Output of a DFT surrogate:

ML-r²SCAN run on TaW [Amm2], neutral V(Ta) center, μ_Ta at the Ta-rich limit finished: defect formation enthalpy ΔHf = 3.79 eV
ML-r²SCAN run on NaAlGeO4 [I-4] finished: electronic contribution to the dielectric constant = 2.49
ML-r²SCAN run on Ca6Mg2Zn15Te2Pd2 [C2] finished: estimated band-gap energy = 0.00 eV
ML-r²SCAN run on HfO2 with an AlSi metal gate (remark: a learned potential made the glass; this method failed a lab check) finished: eWF = 3.45 eV
ML-r2SCAN+rVV10 with HSE06 band edges run on hexagonal Nb4AlC3(0001) on a rhombohedral NaN3(01-12) substrate (remark: this method failed a lab check) finished: Schottky barrier Φn = 1.89 eV
ML-r2SCAN, without spin-orbit coupling, over all directions run on Cu3VTeS3 [R3m] finished: CBM effective mass = 2.42 m_0
ML-r²SCAN run on Sr3Zn3V [P42/nnm] finished: plasma energy ħω_p = 2.16 eV
ML-r²SCAN run on Mg4AuHg [Pmc21] finished: plasma energy ħω_p = 5.94 eV